ML estimates for real and hypothetical materials:

At the ML-r2SCAN+rVV10 level, zinc-blende BN(110) with a BeAl$_2$O$_4$(100) overlayer shows an interface dipole of -1.51 eV.